Predictions of a model fitted to DFT for known or invented materials

ML-r2SCAN+rVV10 run on rhombohedral Pb₃SnTe₄ (R3̄m, no. 166), temperature: 300 K finished: isotope-pure lattice thermal conductivity (LTC) = 1.01 W m⁻¹ K⁻¹
ML-r2SCAN run on tetragonal Ru₂HfSb (P4/mmm, no. 123), (102)-oriented surface finished: r²SCAN ΔE_ads(H) = -0.78 eV
an ML model of a learned potential run on a-Ga₁₃Sb₆Te₃₂Se₄₉ finished: dens. = 5.07 g/cc
ML-r2SCAN with HSE06 band edges run on GaN (F-43m), N on Ga's site (remark: further charges may be stable) finished: (1+/0) defect level above the top of the valence band = 1.93 eV